Values estimated by a neural network for known or invented materials (not calculations):

We ran ML-r2SCAN on Al<sub>26</sub>Dy<sub>13</sub>Li in #47 (remark: 4f levels left out) and found that its predicted band gap E<sub>g</sub> is 0.00 eV.
When ScSe in contact with GaSb(100) is calculated with ML-r2SCAN, the γ<sub>int</sub> is 0.17 J/m².